Neural-network predictions for known or invented materials (not simulated directly).

With ML-r²SCAN, we obtain for glassy Al₀.₅₈Si₀.₄₂O₁.₅₃₇N₀.₁₁₆ (remark: a learned potential made the glass) an E_form of -2.86 eV per atom.
With ML-r²SCAN, we obtain for an amorphous SiO₂/HfO₂ gate stack with 75% Tc–25% C oxide dipole layer (remark: a learned potential made the glass; this method failed a lab check; the HfO2 is largely crystalline) a threshold voltage shift ΔV_th of -0.269 V.